Approximate values from a learned model for possibly hypothetical materials (not calculations):

compound; symmetry; theory; result
Mn6NiRh; P4/mmm; ML-r2SCAN; spontaneous magnetization 0.73 T
Bi2NiSiO6; P1; ML-r2SCAN+U; TMF 13 K